Source of all values: a machine-learned model estimating the named method's output, not calculations or measurements. Some random noise has been added.

In the case of the nearest-neighbour configuration of H substituting for S and Cl on the S sublattice in bulk 2H-MoS2 (remark: all defects neutral), the pair binding energy from ML-HSE06 is 0.8 eV.
Within ML-HSE06, the neutral-state binding energy for the Ba-on-Si substitution paired with the H_i defect at nearest-neighbour distance in SiO2 comes to 7.0 eV.
The ML-HSE06 number for the complex binding energy (sum of the two neutral formation energies minus that of the neutral pair) of the first-neighbour pair formed by an interstitial Pd atom and the Cl interstitial in rhombohedral LaAlO3 is 4.1 eV.
Note on the P-on-N substitution directly beside the Na interstitial in wurtzite GaN (remark: all defects neutral): binding energy with ML-HSE06 is 0.47 eV.
With exchange and correlation described by ML-HSE06, the neutral-pair binding energy (positive when the pair is more stable than its separate neutral parts) for an extra Cr atom between lattice sites next to a single Hf interstitial in Sc2O3 (Ia-3) is about 0.37 eV.
The entry for a defect pair in litharge-type SnO with an interstitial W atom next to the La-on-Sn substitution records the ML-HSE06 neutral binding energy (referenced to the two isolated neutral defects, positive if pairing is favoured) as 0.1 eV.
Our ML-HSE06 estimate of the binding energy (neutral pair relative to its separate neutral parts, positive if bound) for InP (F-43m) containing one Cl atom in an interstitial position and the Ca_In substitutional defect as nearest neighbours is 1.5 eV.
[ML-HSE06] The pair dissociation energy (energy needed to split the neutral pair into isolated neutral defects) for SrTiO3 (I4/mcm) containing a vacancy on the Sr sublattice and an interstitial H atom as nearest neighbours is about 3.61 eV.
Estimated neutral-pair binding energy for the nearest-neighbour pair of the Ga vacancy and the Cr-on-Ga substitution in zinc-blende GaAs (ML-HSE06): about 0.2 eV.
Going by ML-HSE06, the pair binding energy (neutral charge states, negative if unbound) for the Li_Ti substitutional defect and Mo on the Ti sublattice side by side in TiO2 (I41/amd) should be 2.4 eV.
Result for the nearest-neighbour configuration of substitutional Bi on the F site and substitutional Mn on the Ca site in CaF2 (Fm-3m), ML-HSE06 level, binding energy (cost of moving the two defects far apart, all species neutral): about 7.5 eV.
When the first-neighbour pair formed by Ta substituting for B and Zn substituting for B in BAs is treated with ML-HSE06, the pair binding strength (energy by which the neutral pair lies below its separate neutral constituents) is 1.78 eV.
Modelling the F_P substitutional defect next to the Pd interstitial in GaP (remark: all defects neutral) with ML-HSE06, one finds that the binding energy is 2.2 eV.
In this work, the binding energy (energy released when two neutral defects form a neutral pair) for Mn at a site normally held by Si in the first coordination shell of Te substituting for C in SiC (F-43m) at the ML-HSE06 level is about 3.2 eV.
Turning to the Mn_i defect as a nearest neighbour of Se on the As sublattice in zinc-blende BAs, the ML-HSE06 pair binding energy (neutral charge states, negative if unbound) amounts to 1.1 eV.
